Machine-learning estimates, not calculations

Crystal, Symmetry, System, Functional, Remark, Result
theta-Al2O3, -, interstitial Li next to interstitial Ni, estimated HSE06, shallow levels aren't counted, position of the +2/+1 level above the VBM 3.03 eV
3C-SiC, F-43m, vacancy on the C site beside Se in place of one C atom, ML-HSE06, -, binding energy associated with Se_C(+2) + v_C(0) + 2 e⁻ → Se_C–v_C(0) 1.54 eV
monoclinic ZrO2, -, Al-on-Zr substitution in the first coordination shell of Ag on the Zr sublattice, ML-estimated HSE06, -, energy gain upon Ag_Zr(-2) + Al_Zr(-1) → Ag_Zr–Al_Zr(-3) 0.35 eV
monoclinic HfO2, -, "beryllium atom occupying a hafnium site next to an extra, interstitial nitrogen atom", ML-predicted HSE06, -, stabilization energy of the pair in Be_Hf(-2) + N_i(-1) → Be_Hf–N_i(-3) 0.3 eV
c-Si, -, In on Si's site next to Pd on Si's site, ML-predicted HSE06, -, binding energy for E_F pinned at the valence band's top 1.26 eV
wurtzite GaN, P63mc, Sc on Ga's site next to Ta on Ga's site, surrogate HSE06, shallow levels aren't counted, transition level below conduction band (+1/0) 0.23 eV
bixbyite Sc2O3, -, one Ge atom in place of a host Sc atom adjacent to C substituting for O, surrogate HSE06, -, binding energy (positive if they attract) (C_O(+4) + Ge_Sc(+1) → C_O–Ge_Sc(+5)) 0.7 eV
anatase TiO2, -, one Si atom in place of a host Ti atom next to a single F atom replacing O, estimated HSE06, -, binding energy when E_F lies at the conduction band's bottom 0.07 eV
beta-Si3N4, P63/m, S on N's site next to Y on Si's site, surrogate HSE06, shallow levels aren't counted, E(+2/+1) − E_VBM 0.01 eV
α-quartz SiO2, -, K_Si substitutional defect and a single Sn atom replacing Si on neighbouring sites, ML-predicted HSE06, shallow levels aren't counted, transition level below conduction band (-1/-2) 4.2 eV